Estimated by a model fitted to DFT

1. film of Cu<sub>2</sub>ZnGeTe<sub>4</sub> (001) on OsP<sub>2</sub> (101): ML-estimated r2SCAN+rVV10 ideal work of separation (W<sub>sep</sub>) 1.52 J/m2
2. Fm-3m Co(111) on R-3m Bi2Se3(0001): ML-estimated r2SCAN+rVV10 (remark: this method failed a lab check: work of separation) ideal work of separation (W<sub>sep</sub>) 1.15 J/m2
3. Pm-3m FeRh(111) on Im-3m Mo(100): ML-estimated r2SCAN+rVV10 ideal work of separation (W<sub>sep</sub>) 5.02 J/m2
4. Ce(111) on TiAl-ended Ti3AlN(001) (antiperovskite structure): ML-estimated r2SCAN+rVV10 (remark: this method has passed no lab check, and failed one on pairs that react) separation work 2.53 J/m2
5. Cmcm TiSi2(001) on Pnma Ni3B(001): ML-estimated r2SCAN+rVV10 ideal work of separation (W<sub>sep</sub>) 4.16 J/m2
6. film of Ni<sub>3</sub>Sn<sub>4</sub> (100) on TaN (10-11) (P-62m): ML-estimated r2SCAN+rVV10 ideal work of separation (W<sub>sep</sub>) 2.7 J/m2
7. film of Ti<sub>2</sub>GaC (10-10) on ScAuSn (110): ML-estimated r2SCAN+rVV10 (remark: this method failed a lab check: work of separation) ideal work of separation (W<sub>sep</sub>) 1.82 J/m2
8. film of TiAl (101) on rhombohedral Al<sub>2</sub>O<sub>3</sub> (11-23): ML-estimated r2SCAN+rVV10 (remark: this method failed a lab check: work of separation) ideal work of separation (W<sub>sep</sub>) 2.08 J/m2
9. P63/m Nb3Te4(10-10) on P63/mmc Ti2AlN(0001): ML-estimated r2SCAN+rVV10 ideal work of separation (W<sub>sep</sub>) 2.3 J/m2
10. Pmc21 AlGaN2(110) [wurtzite (10-10)] deposited on P4/mmm K2PtCl4(111): ML-estimated r2SCAN+rVV10 ideal work of separation (W<sub>sep</sub>) 0.57 J/m2
11. film of Sn (101) on Pt<sub>2</sub>Ge<sub>3</sub> (201): ML-estimated r2SCAN+rVV10 ideal work of separation (W<sub>sep</sub>) 1.53 J/m2
12. film of CoSi (110) on Sm (0001): ML-estimated r2SCAN+rVV10 ideal work of separation (W<sub>sep</sub>) 3.23 J/m2
13. Pnma Sb2S3(100) on I41/a SrMoO4(001): ML-estimated r2SCAN+rVV10 ideal work of separation (W<sub>sep</sub>) 0.26 J/m2
14. film of triclinic HfZrO<sub>4</sub> (101) [baddeleyite (-101)] on Bi<sub>2</sub>Al<sub>4</sub>O<sub>9</sub> (100): ML-estimated r2SCAN+rVV10 ideal work of separation (W<sub>sep</sub>) 0.38 J/m2
15. film of LaZn<sub>5</sub> (10-10) on PrOI (001): ML-estimated r2SCAN+rVV10 (remark: this method failed a lab check: work of separation) ideal work of separation (W<sub>sep</sub>) 0.46 J/m2
16. film of Bi (0001) on HfTe<sub>3</sub> (001): ML-estimated r2SCAN+rVV10 ideal work of separation (W<sub>sep</sub>) 0.43 J/m2
17. film of InP (110) on PbS (100): ML-estimated r2SCAN+rVV10 ideal work of separation (W<sub>sep</sub>) 0.4 J/m2
18. film of TbMg (110) on YPt<sub>2</sub> (110): ML-estimated r2SCAN+rVV10 ideal work of separation (W<sub>sep</sub>) 3.17 J/m2
19. anti-rutile-structured Ti<sub>2</sub>N (101) with a Sc (0001) overlayer: ML-estimated r2SCAN+rVV10 (remark: this method has passed no lab check, and failed one on pairs that react) separation work 3.04 J/m2
20. film of RhSi (100) on TeO<sub>2</sub> (101): ML-estimated r2SCAN+rVV10 (remark: this method failed a lab check: work of separation) ideal work of separation (W<sub>sep</sub>) 1.25 J/m2
21. film of Zr<sub>2</sub>Si (001) on TiTc (100): ML-estimated r2SCAN+rVV10 ideal work of separation (W<sub>sep</sub>) 4.75 J/m2
22. film of Ta (100) on LiAlSi (110): ML-estimated r2SCAN+rVV10 (remark: this method failed a lab check: work of separation) ideal work of separation (W<sub>sep</sub>) 3.22 J/m2
23. C2/m Ga4GeO8(001) on P42/mnm MgH2(100): ML-estimated r2SCAN+rVV10 ideal work of separation (W<sub>sep</sub>) 1.48 J/m2
24. film of CaTiSiO<sub>5</sub> (100) on UO<sub>2</sub>F<sub>2</sub> (0001): ML-estimated r2SCAN+rVV10 ideal work of separation (W<sub>sep</sub>) 0.42 J/m2
25. film of TaAs<sub>2</sub> (20-1) on CoGa (110): ML-estimated r2SCAN+rVV10 ideal work of separation (W<sub>sep</sub>) 2.11 J/m2
26. I-42m Cu2ZnGeS4(110) deposited on Ama2 Sr2GeSe4(100): ML-estimated r2SCAN+rVV10 ideal work of separation (W<sub>sep</sub>) 0.9 J/m2
27. film of Ba<sub>2</sub>Nb<sub>5</sub>O<sub>9</sub> (001) on LuMg (100): ML-estimated r2SCAN+rVV10 ideal work of separation (W<sub>sep</sub>) 2.39 J/m2
28. film of InTe (110) on CdSnP<sub>2</sub> (101): ML-estimated r2SCAN+rVV10 (remark: this method failed a lab check: work of separation) ideal work of separation (W<sub>sep</sub>) 0.75 J/m2
29. film of LaMg<sub>2</sub> (100) on TiO<sub>2</sub> (110) (P4<sub>2</sub>/mnm): ML-estimated r2SCAN+rVV10 (remark: this method failed a lab check: work of separation) ideal work of separation (W<sub>sep</sub>) 2.33 J/m2
30. film of Fe<sub>2</sub>B (001) on ZrC (100): ML-estimated r2SCAN+rVV10 ideal work of separation (W<sub>sep</sub>) 3.33 J/m2
31. film of Na (110) on SrTl (111): ML-estimated r2SCAN+rVV10 ideal work of separation (W<sub>sep</sub>) 0.86 J/m2
32. film of Sn (110) on ZrPtGe (100): ML-estimated r2SCAN+rVV10 ideal work of separation (W<sub>sep</sub>) 2.6 J/m2